Machine-learning estimates, not calculations

Fm-3m Co(110) on Im-3m Li(100) | estimated r2SCAN+rVV10 | ideal work of separation: 2.4 J/m2
ThIr₅(0001) on Mg(0001) | estimated r2SCAN+rVV10 | ideal work of separation: 4.5 J/m2